Read every value below as a machine-learned estimate of what the stated method would give, not as a calculation or measurement. Some random noise has been added.

The interfacial segregation energy (energy at the preferred interface site, taking the semiconductor interior as zero) that ML-estimated DFT-r2SCAN assigns to the Al_Si substitutional defect at the plane of contact between Cd and Si (100) (remark: an idealized interface) is -1.40 eV.
The value we adopt for the ML-estimated DFT-r2SCAN solute segregation energy (energy with the dopant at its preferred interface site less that with it in the semiconductor) of a single Ag interstitial at the junction of YH₂ and Si (100) (remark: an idealized interface) is -1.1 eV.
The entry for C at a site normally held by Si at an interface site in the YNi/Si (100) stack (remark: an idealized interface) records the ML-estimated DFT-r2SCAN interface segregation energy as about -0.44 eV.
The entry for a single Ag interstitial at the junction of ScGe and Si (110) (remark: an idealized interface) records the ML-estimated DFT-r2SCAN dopant segregation energy (positive if the dopant prefers the semiconductor interior to every interface site) as about -1.95 eV.
Result for a lithium–carbon defect pair (Li_Si–C_i) in elemental silicon-I, ML-estimated DFT-HSE06 level, binding energy (positive if they attract) (between neutral defects): 3.8 eV.
The association energy (energy released on pairing, with all species neutral) obtained with ML-estimated DFT-HSE06 for WSe₂ monolayer with Si on the Se sublattice sitting right next to N substituting for Se is 0.6 eV.
Within the ML-estimated DFT-HSE06 approximation, the sequential binding energy (energy with which the preformed neutral cluster holds one further neutral interstitial) for a vacant site bordered by two Te in substitutional positions in diamond-cubic Ge (Fd-3m) after capturing an extra Mn atom between lattice sites takes the value 2.4 eV.
For a lanthanum-site vacancy neighboring vanadium incorporated on the lanthanum sublattice in A-La<sub>2</sub>O<sub>3</sub>, the E<sub>b</sub> (neutral defects, positive if bound) at the ML-estimated DFT-HSE06 level of theory is about 4.9 eV.
For the relaxed separation work (lower of the values for leaving the impurity on the film or on the substrate) of the Na (110)-on-OsB₂ (110) interface carrying 9.0 atoms of C per square nanometre (remark: not checked against measurements), ML-estimated DFT-r2SCAN yields about 0.7 J/m2.
The ML-estimated DFT-r2SCAN data give the interface segregation energy for Mg at a site normally held by Si at the junction of a-Al₀.₉Mg₀.₁O₁.₄₅ and SiGe (100) (remark: an idealized interface; a learned potential made the glass) as about -0.69 eV.
With exchange and correlation described by ML-estimated DFT-HSE06, the binding energy E_b (energy cost of separating the pair) for neutral pair from neutral constituents for interstitial Nb next to interstitial vanadium in beta-Si3N4 (P63/m) is 1.8 eV.
For the complex binding energy (neutral defects, energy released on pairing) for a Be-for-Cu substitution next to an As-for-O substitution in cuprite cuprous oxide, the ML-estimated DFT-HSE06 value is 1.13 eV.
